Estimated by a model fitted to DFT

Task: estimate the ML-estimated HSE06 result for the I–Sn complex (IN–SnGa) in wurtzite gallium(III) nitride (remark: shallow levels aren't counted).
Answer: E(+3/+1) - E_VBM 2.23 eV

Q: What does ML-HSE06 give for Ta on Al's site next to interstitial Ni in alpha-Al2O3 (R-3c) (remark: shallow levels aren't counted)?
A: The E(+1/0) - E_VBM is 5.71 eV.

Q: What does ML-HSE06 give for the Al–In complex (AlHf–InZr) in HZO (HfZrO4) (Pc) (long-range-ordered alloy) (remark: shallow levels aren't counted)?
A: The E(0/−2) - E_VBM is 1.44 eV.

Q: What does estimated HSE06 give for the Sn–vacancy complex (SnSi–VO) in α-quartz silicon dioxide (P3_221) (remark: shallow levels aren't counted)?
A: The E(+2/0) - E_VBM is 2.13 eV.

Task: estimate the ML-estimated HSE06 result for I on O's site next to In on Hf's site in monoclinic HfO2 (P21/c) (remark: shallow levels aren't counted).
Answer: E(0/−2) - E_VBM 5.22 eV

Q: What does ML-estimated HSE06 give for the As–Ga complex (AsO–GaCu) in cuprite dicopper oxide (remark: shallow levels aren't counted)?
A: The E(+1/0) - E_VBM is 1.22 eV.

Task: estimate the estimated HSE06 result for the Sb–H complex (Sb(C)–H(i)) in 3C-silicon carbide (remark: shallow levels aren't counted).
Answer: E(+2/0) - E_VBM 1.19 eV

Task: estimate the ML-estimated HSE06 result for the Br–Zr complex (BrC–ZrC) in cubic diamond (carbon) (remark: shallow levels aren't counted).
Answer: E(+1/0) - E_VBM 3.15 eV

Task: estimate the surrogate HSE06 result for the Ag–Mn complex (AgHf–MnHf) in hafnon (hafnium orthosilicate) (remark: shallow levels aren't counted).
Answer: E(+1/0) - E_VBM 0.56 eV

Task: estimate the ML-predicted HSE06 result for Cl on O's site next to K on Ti's site in anatase (TiO2) (remark: shallow levels aren't counted).
Answer: E(+2/0) - E_VBM 1.27 eV

Task: estimate the ML-predicted HSE06 result for the Te–vacancy complex (TeO–VZr) in baddeleyite (zirconium oxide) (remark: shallow levels aren't counted).
Answer: E(+2/0) - E_VBM 2.19 eV

Task: estimate the ML-predicted HSE06 result for the Pd–S complex (PdSi–SSi) in diamond cubic silicon (Fd-3m) (remark: shallow levels aren't counted).
Answer: E(+2/+1) - E_VBM 0.24 eV

Task: estimate the ML-estimated HSE06 result for S on O's site next to interstitial Mn in bixbyite In2O3 (Ia-3) (remark: shallow levels aren't counted).
Answer: E(+5/+3) - E_VBM 0.82 eV

Q: What does ML-HSE06 give for the In–Cl complex (In(Be)–Cl(i)) in wurtzite beryllia (remark: shallow levels aren't counted)?
A: The E(−2/−4) - E_VBM is 9.17 eV.

Q: What does ML-predicted HSE06 give for the Ba–Li complex (BaGa–LiGa) in beta-gallia (C2/m) (remark: shallow levels aren't counted)?
A: The E(−1/−3) - E_VBM is 2.57 eV.

Task: estimate the ML-predicted HSE06 result for the W–Zn complex (WGe–ZnGe) in α-quartz germanium oxide (P3_121) (remark: shallow levels aren't counted).
Answer: E(−1/−2) - E_VBM 4.93 eV

Task: estimate the ML-HSE06 result for the Li–K complex (Li(Al)–K(i)) in wurtzite aluminum nitride (remark: shallow levels aren't counted).
Answer: E(0/−1) - E_VBM 1.29 eV

Q: What does surrogate HSE06 give for the In–vacancy complex (InLa–VLa) in hexagonal lanthanum(III) oxide (remark: shallow levels aren't counted)?
A: The E(−3/−5) - E_VBM is 5 eV.

Q: What does ML-HSE06 give for the Ca–Sn complex (CaW–SnW) in 2H-tungsten disulphide (P6_3/mmc) (remark: shallow levels aren't counted)?
A: The E(−1/−2) - E_VBM is 0.43 eV.

Task: estimate the ML-estimated HSE06 result for the Ga–Ti complex (GaN–TiSi) in β-silicon nitride (remark: shallow levels aren't counted).
Answer: E(−3/−4) - E_VBM 5.73 eV

Q: What does ML-HSE06 give for the In–vacancy complex (InAl–VLa) in rhombohedral lanthanum aluminum oxide (R-3c) (remark: shallow levels aren't counted)?
A: The E(+2/+1) - E_VBM is 0.21 eV.

Q: What does ML-HSE06 give for an O dopant on an As site adjacent to a vanadium interstitial in zinc-blende gallium(III) arsenide (F-43m) (remark: shallow levels aren't counted)?
A: The E(+2/+1) - E_VBM is 0.37 eV.

Q: What does ML-HSE06 give for the Cu–C complex (Cu(Zn)–C(i)) in wurtzite zinc(II) oxide (P6_3mc) (remark: shallow levels aren't counted)?
A: The E(+2/+1) - E_VBM is 0.96 eV.

Q: What does estimated HSE06 give for the P–Si complex (PN–SiN) in hexagonal boron nitride (remark: shallow levels aren't counted)?
A: The E(+1/0) - E_VBM is 2.76 eV.